Neural-network predictions for materials that may not exist.

Formula, Symmetry, Functional, Electron effective mass [m_0]
K2ScU2InNi2S9, Cmcm, ML-r2SCAN+rVV10, 4.1
La9Y4Ti12Bi3O48, I4/mmm, ML-r²SCAN, 1.04
SnN2Br2, C2/m, ML-r2SCAN+rVV10, 0.59
Li2TeI2Cl4, I4/m, ML-r2SCAN+rVV10, 0.86
SrYAl3Ga4O13, Cc, ML-r²SCAN, 0.42
As2H2YF3BrN, P21/c, ML-r2SCAN+rVV10, 1.41
CsK2ReO4, I-4, ML-r²SCAN, 3.0
Li3Ce2DyO6, C2/m, ML-r²SCAN, 1.37
BaBiO(BO3), Pbam, ML-r²SCAN, 0.88
Hf2ThZr3S12, P-6m2, ML-r2SCAN+rVV10, 1.10
TlRe6Se8Cl3, P-1, ML-r²SCAN, 2.63
RbCoBr3, P63/mmc, ML-r2SCAN+U+rVV10, 21.7